Neural-network predictions for possibly hypothetical materials.

tetragonal BaSe3 (P-421m), point defect Cl_Se, growth conditions giving the lowest defect formation energy by ML-r²SCAN+rVV10 with HSE06 band edges (remark: further charges may be stable) -> energy of formation for net charge 0 with the electron chemical potential at the VBM 1.07 eV
triclinic ordered In0.25Ga1.75O3 (P-1), point defect N_O, growth conditions giving the lowest defect formation energy by ML-r²SCAN with HSE06 band edges (remark: further charges may be stable) -> energy of formation for net charge 0 with the electron chemical potential at the VBM 2.90 eV
tetragonal Ag10Te4O13 (P4/mmm), point defect Mg_Ag, growth conditions giving the lowest defect formation energy by ML-r²SCAN with HSE06 band edges (remark: further charges may be stable) -> energy of formation for net charge 0 with the electron chemical potential at the VBM 2.32 eV
monoclinic KMgZn3B3S9 (C2/m), point defect S_i, growth conditions giving the lowest defect formation energy by ML-r²SCAN with HSE06 band edges (remark: further charges may be stable) -> energy of formation for net charge 0 with the electron chemical potential at the VBM 1.01 eV
monoclinic AlWO4 (C2/m), point defect C_O, growth conditions giving the lowest defect formation energy by ML-r²SCAN with HSE06 band edges (remark: further charges may be stable) -> energy of formation for net charge 0 with the electron chemical potential at the VBM 3.51 eV
CuBSe2 (I-42d), Zn on Cu's site, in the growth that favours it most by ML-r²SCAN with HSE06 band edges (remark: further charges may be stable) -> energy of formation for net charge 0 with the electron chemical potential at the VBM 2.48 eV
orthorhombic Ba4AgAuO6 (Cmcm), point defect C_O, growth conditions giving the lowest defect formation energy by ML-r²SCAN with HSE06 band edges (remark: further charges may be stable) -> energy of formation for net charge 0 with the electron chemical potential at the VBM 7.48 eV
tetragonal Ag2BeGeSe4 (I-4), point defect H_i, growth conditions giving the lowest defect formation energy by ML-r²SCAN with HSE06 band edges (remark: further charges may be stable) -> energy of formation for net charge 0 with the electron chemical potential at the VBM 2.09 eV
hexagonal MgMoN2 (P63/mmc), point defect Al_Mg, growth conditions giving the lowest defect formation energy by ML-r²SCAN with HSE06 band edges (remark: further charges may be stable) -> energy of formation for net charge 0 with the electron chemical potential at the VBM 1.55 eV
orthorhombic Mg2GeSe4 (Pnma), point defect S_Ge, growth conditions giving the lowest defect formation energy by ML-r²SCAN with HSE06 band edges (remark: further charges may be stable) -> energy of formation for net charge 0 with the electron chemical potential at the VBM 1.99 eV
triclinic CaGeO3 (P-1), point defect Li_Ge, growth conditions giving the lowest defect formation energy by ML-r²SCAN with HSE06 band edges (remark: further charges may be stable) -> energy of formation for net charge 0 with the electron chemical potential at the VBM 3.68 eV
orthorhombic ordered Hg0.5Cd0.5S (Pmn21), point defect Li_Cd, growth conditions giving the lowest defect formation energy by ML-r²SCAN with HSE06 band edges (remark: further charges may be stable) -> energy of formation for net charge 0 with the electron chemical potential at the VBM 0.89 eV
Hf2N2Se (P63/mmc), Gd on Hf's site, in the growth that favours it most by ML-r²SCAN with HSE06 band edges (remark: further charges may be stable) -> energy of formation for net charge 0 with the electron chemical potential at the VBM 1.19 eV
cubic Y3Cu3Sb4 (I-43d), point defect Nb_Y, growth conditions giving the lowest defect formation energy by ML-r²SCAN with HSE06 band edges (remark: further charges may be stable) -> energy of formation for net charge 0 with the electron chemical potential at the VBM 1.61 eV
RhSbSe (P213), Br on Se's site, in the growth that favours it most by ML-r²SCAN with HSE06 band edges (remark: further charges may be stable) -> energy of formation for net charge 0 with the electron chemical potential at the VBM 1.47 eV
SnAs2 (Pbam), Te on As's site, in the growth that favours it most by ML-r²SCAN+rVV10 with HSE06 band edges (remark: further charges may be stable) -> energy of formation for net charge 0 with the electron chemical potential at the VBM 0.86 eV
monoclinic CuCdAlTe3 (Cm), point defect Mg_Cu, growth conditions giving the lowest defect formation energy by ML-r²SCAN+rVV10 with HSE06 band edges (remark: further charges may be stable) -> energy of formation for net charge 0 with the electron chemical potential at the VBM 1.46 eV
tetragonal Cu2MgSnSe4 (I-42m), point defect Cu_Mg, growth conditions giving the lowest defect formation energy by ML-r²SCAN with HSE06 band edges (remark: further charges may be stable) -> energy of formation for net charge 0 with the electron chemical potential at the VBM 0.54 eV
triclinic ordered SnSe0.875S0.125 (P-1), point defect Co_Sn, growth conditions giving the lowest defect formation energy by ML-r²SCAN+rVV10 with HSE06 band edges (remark: further charges may be stable) -> energy of formation for net charge 0 with the electron chemical potential at the VBM 1.53 eV
monoclinic RhSnS (P21/c), point defect Ge_S, growth conditions giving the lowest defect formation energy by ML-r²SCAN with HSE06 band edges (remark: further charges may be stable) -> energy of formation for net charge 0 with the electron chemical potential at the VBM 1.30 eV
tetragonal ZnSiAs2 (I-42d), point defect Zn_As, growth conditions giving the lowest defect formation energy by ML-r²SCAN with HSE06 band edges (remark: further charges may be stable) -> energy of formation for net charge 0 with the electron chemical potential at the VBM 2.33 eV
cubic In1 P1 (F-43m), substitutional terbium on the indium site, under the most favorable growth conditions for the defect by ML-r²SCAN+rVV10 with HSE06 band edges (remark: further charges may be stable) -> energy of formation for net charge 0 with the electron chemical potential at the VBM 1.75 eV
La3SbS6 (Cmc21), Sn on Sb's site, in the growth that favours it most by ML-r²SCAN+rVV10 with HSE06 band edges (remark: further charges may be stable) -> energy of formation for net charge 0 with the electron chemical potential at the VBM 0.46 eV
monoclinic InSe (C2/m), point defect O_Se, growth conditions giving the lowest defect formation energy by ML-r²SCAN+rVV10 with HSE06 band edges (remark: further charges may be stable) -> energy of formation for net charge 0 with the electron chemical potential at the VBM 0.82 eV
triclinic Mn2TeO4 (P-1), point defect Zn_Mn, growth conditions giving the lowest defect formation energy by ML-r²SCAN with HSE06 band edges (remark: further charges may be stable) -> energy of formation for net charge 0 with the electron chemical potential at the VBM 0.99 eV
orthorhombic ScInTe3 (Cmc21), point defect Pm_In, growth conditions giving the lowest defect formation energy by ML-r²SCAN+rVV10 with HSE06 band edges (remark: further charges may be stable) -> energy of formation for net charge 0 with the electron chemical potential at the VBM 1.10 eV
orthorhombic VSnAsO4F4 (Cmc21), point defect Va_F, growth conditions giving the lowest defect formation energy by ML-r²SCAN+rVV10 with HSE06 band edges (remark: further charges may be stable) -> energy of formation for net charge 0 with the electron chemical potential at the VBM 1.03 eV
In2S3 (Cc), Cl on S's site, in the growth that favours it most by ML-r²SCAN+rVV10 with HSE06 band edges (remark: further charges may be stable) -> energy of formation for net charge 0 with the electron chemical potential at the VBM 1.00 eV
trigonal BaSr2As2 (P-3m1), point defect P_As, growth conditions giving the lowest defect formation energy by ML-r²SCAN+rVV10 with HSE06 band edges (remark: further charges may be stable) -> energy of formation for net charge 0 with the electron chemical potential at the VBM 0.28 eV
WPt3Se8 (P-6m2), Pt vacancy, in the growth that favours it most by ML-r²SCAN+rVV10 with HSE06 band edges (remark: further charges may be stable) -> energy of formation for net charge 0 with the electron chemical potential at the VBM 2.03 eV
monoclinic RbKPoSe4 (Cm), point defect O_Se, growth conditions giving the lowest defect formation energy by ML-r²SCAN+rVV10 with HSE06 band edges (remark: further charges may be stable) -> energy of formation for net charge 0 with the electron chemical potential at the VBM 0.98 eV
monoclinic Hf3SnO8 (P2), point defect O_i, growth conditions giving the lowest defect formation energy by ML-r²SCAN with HSE06 band edges (remark: further charges may be stable) -> energy of formation for net charge 0 with the electron chemical potential at the VBM 2.82 eV